Machine-learning estimates for possibly hypothetical materials (not first-principles results):

According to ML-r2SCAN, Mg4Zn3O7 in C2/m (remark: without LO-TO splitting) has a highest zone-center phonon frequency of 590 cm⁻¹.
According to ML-GW (G₀W₀@r2SCAN), Sr(SGaO)2 in C2/c, no. 15 has an estimated band gap of 4.93 eV.
At the ML-r2SCAN level, CoSn(PO4)2 in P2_1/m, no. 11 (temp. 300 K) shows an isotopically pure lattice thermal conductivity of 6.5 W/(m K).
At the ML-r2SCAN level, K2GeSi6S15 in P-1, no. 2 (temperature: 300) shows a mean lattice thermal conductivity with one isotope of each element at 300 K by the Boltzmann equation in r2SCAN of 0.47 W/(m K).